Surrogate-model predictions for possibly hypothetical materials (not simulated directly):

formula  symmetry  theory  hole mass [m_e]
Si6H11IO4  C2  ML-r2SCAN+rVV10  3.7
SrMoO4  P4/nbm  ML-r2SCAN  3.6
CaGa6Se10  C2  ML-r2SCAN+rVV10  1.55
AlGePo  R-3m  ML-r2SCAN+rVV10  0.259
Sr2YReSb2O9  Pc  ML-r2SCAN  4.1
Sr6AgNi2S14  P1  ML-r2SCAN  5.9
CaAg2(SeO3)2  P1  ML-r2SCAN  3.6
Cs5IO4F2  Amm2  ML-r2SCAN  7.8
Rb4HgS3  Cc  ML-r2SCAN  9.0
C6H2BrF3  Pc  ML-r2SCAN+rVV10  5.4
Ca7TiN6  P-31m  ML-r2SCAN  2.41
Cd2Sb4SiBr8  P3m1  ML-r2SCAN+rVV10  0.88